Calculated results with some random noise added

Compound	Symmetry	Case	Method	Remark	Result
rhombohedral LaAlO3	-	interstitial Pd [0]	approximate HSE06	-	energy barrier for diffusion (excluding formation) (in all three dimensions) 0.99 eV
LiTaO3	R3c	diffusing Ti interstitials in the +4 charge state, rhombohedral	approximate HSE06	-	migration barrier (in all three dimensions) 3.08 eV
HfZrO4	Pc	S migration by the interstitial mechanism, ordered ferroelectric, charge -2	approximate HSE06	In r2SCAN a form with the displaced host atom further from the guest, or the host further rearranged, lies up to 0.2 eV below the lowest compact form	rate-limiting migration barrier (within the (0 1 0) plane) 1.4 eV
GaN	P63mc	interstitial nickel diffusion, wurtzite, charge +2, unpaired electrons: 2	approximate r2SCAN	-	migration enthalpy (within the (0 0 1) plane) 1.55 eV
TiO2	-	Ge in interstitial configuration in the +4 charge state, rutile	approximate r2SCAN	The test that the top is a first-order saddle didn't settle	hopping barrier for long-range diffusion (along [0 0 1]) 0.63 eV
rock-salt ZrN	-	In_Zr-V_Zr pair	approximate r2SCAN	-	hopping barrier for long-range diffusion (in all three dimensions) 4.7 eV
polar orthorhombic HfO2	-	+4 state of the Si interstitial	approximate r2SCAN	-	migration barrier (along [0 0 1]) 1.67 eV
WSe2	P63/mmc	F_i^-1, bulk 2H	approximate r2SCAN	r2SCAN's barrier changed by -0.10 eV from the smaller supercell to the larger, so it may not be converged in the cell's size	activation energy for migration (within the (0 0 1) plane) 1.6 eV
ZnO	-	interstitial As atoms with charge +3, wurtzite	approximate HSE06	In r2SCAN a form with the displaced host atom further from the guest, or the host further rearranged, lies up to 0.4 eV below the lowest compact form	energy barrier for diffusion (excluding formation) (within the (0 0 1) plane) 1.28 eV
InP	F-43m	interstitial S atom, q = 0, zinc-blende	approximate HSE06	-	migration barrier (in all three dimensions) 0.75 eV
SiGe	F-43m	interstitial Zr carrying total charge +1, ordered zinc-blende, unpaired electrons: 3	approximate HSE06	If the spin changes on the way, to 1 unpaired electrons, the barrier in r2SCAN could be as low as 1.99 eV; If the spin changes on the way, to 1 unpaired electrons, the barrier in HSE06 could be as low as 2.05 eV	long-range migration barrier (in all three dimensions) 2.52 eV
W	Im-3m	vacancy-mediated chromium diffusion, bcc, on W's site, paired with a vacancy of W	approximate r2SCAN	The final single points moved r2SCAN's barrier by +0.25 eV, so it depends on the k-points, or on which electronic state a run finds	migration barrier (in all three dimensions) 1.9 eV
Sc2O3	-	F_O bound to a nearest-neighbour O vacancy, q = +3, bixbyite	approximate r2SCAN	The guest and the vacancy have formal charges of one sign, so they may repel, and be kept together only by the definition	migration energy (in all three dimensions) 1.38 eV
ZnS	F-43m	vacancy-mediated nitrogen diffusion, zinc-blende, on S's site, paired with a vacancy of S, charge -1	approximate HSE06	The lowest form's or the saddle's largest moves, in the smaller cell and then in HSE06, add up to over 0.8 Å, so HSE06's value is less sure	long-range migration barrier (in all three dimensions) 3.31 eV
GeO2	P42/mnm	-5 state of the In_Ge–V_Ge complex, rutile	approximate r2SCAN	The guest and the vacancy have formal charges of one sign, so they may repel, and be kept together only by the definition	migration barrier (along [1 -1 0]) 3.11 eV
zircon, ZrSiO4	-	interstitially diffusing Co in the +1 charge state, unpaired electrons: 2	approximate r2SCAN	By the program's test, r2SCAN's top is a crossing of two electronic states, and not a smooth saddle	migration barrier (along [0 0 1]) 0.54 eV
Al2O3	C2/m	migration of interstitial copper, θ-phase, charge +1	approximate r2SCAN	-	hopping barrier for long-range diffusion (along [0 1 0]) 0.26 eV
MoS2	P63/mmc	B_int, q = +1, bulk 2H	approximate r2SCAN	-	long-range migration barrier (within the (0 0 1) plane) 0.01 eV
Ga2O3	C2/m	interstitial Cl diffusion, β-phase, charge +1	approximate HSE06	-	migration barrier (along [0 1 0]) 0.51 eV
Cu2O	-	interstitially diffusing Ru with charge +1, cuprite, unpaired electrons: 3	approximate r2SCAN	The search reached its limit of time before it had tried every likely hop, so a lower path is likelier than usual; The lowest form's or the saddle's largest moves, in the smaller cell and then in HSE06, add up to over 0.8 Å, so HSE06's value is less sure	kinetic barrier to long-range diffusion (in all three dimensions) 0.48 eV
AlN	-	Al-site Be with an adjacent Al vacancy with charge -4, wurtzite	approximate r2SCAN	The guest and the vacancy have formal charges of one sign, so they may repel, and be kept together only by the definition	migration barrier (within the (0 0 1) plane) 1.71 eV
β-Si3N4	-	interstitially diffusing Fe with charge +1, unpaired electrons: 3	approximate r2SCAN	-	diffusion barrier (along [0 0 1]) 1.21 eV
Ge	Fd-3m	O migration by the vacancy mechanism, diamond-cubic, on Ge's site, paired with a vacancy of Ge, charge 0	approximate HSE06	At the lowest form or the saddle a carrier is only weakly bound, and spreads over much of the supercell	energy barrier for diffusion (excluding formation) (in all three dimensions) 1.45 eV
AlAs	F-43m	Ca on the Al site paired with a Al vacancy, q = -4, zinc-blende	approximate r2SCAN	The guest and the vacancy have formal charges of one sign, so they may repel, and be kept together only by the definition; In r2SCAN a form with the empty site further from the guest, or the host further rearranged, lies up to 0.1 eV below the lowest compact form; The r2SCAN search in 216 sites also met a path whose top is at only about 1.5 eV	energy barrier for diffusion (excluding formation) (in all three dimensions) 1.62 eV